Machine-learned estimates follow: all values approximate what the named method would give, and none is a calculation or measurement. Some random noise has been added.

Modelling the H–Fe complex (H_i–Fe_i) in GaSb-I with ML-HSE06 hybrid DFT, one finds that the pair binding energy (energy released on pairing) for neutral pair from neutral constituents is 2.1 eV.
For Sb on Si's site next to interstitial Zr in HfSiO4 (I41/amd), the binding energy (positive if they attract) (between neutral defects) expected from ML-HSE06 hybrid DFT is 2.8 eV.
What does ML-HSE06 hybrid DFT give for the association energy (neutral pair from neutral constituents, > 0 is attractive) of N on As's site next to Sc on Al's site in zinc-blende AlAs (F-43m)? 0.5 eV.
At the ML-HSE06 hybrid DFT level, the complex binding energy for neutral pair from neutral constituents (positive means attraction) for substitutional Ge on the Ga site next to substitutional Si on the N site in wurtzite gallium mononitride (P6_3mc) is 2.49 eV.
Density functional theory with ML-HSE06 hybrid DFT puts the binding energy (positive if they attract) (between neutral defects) for Si at the Ga position next to a P-site vacancy in zinc-blende GaP at 0.7 eV.
Our ML-HSE06 hybrid DFT estimate of the pair binding energy (> 0 is attractive) for neutral defects for the aluminum–lithium complex (Al_i–Li_i) in tetragonal SnO is 0.48 eV.
With the ML-HSE06 hybrid DFT functional, the E_bind (neutral pair from neutral constituents, > 0 is attractive) for a vacancy of In next to Ta on Zn's site in InGaZnO4 (P2/m, an ordered alloy) works out to 4.89 eV.
[ML-HSE06 hybrid DFT] The binding energy (neutral defects, positive = bound) for H on Se's site next to interstitial Nb in 2H-WSe2 (P63/mmc) is about 2.8 eV.
Using ML-HSE06 hybrid DFT, we find that the pairing energy (neutral defects, isolated defects minus complex) for a vacancy of In next to N on As's site in CuAu-I ordered InGaAs2 (P-4m2, an ordered alloy) is -0.19 eV.
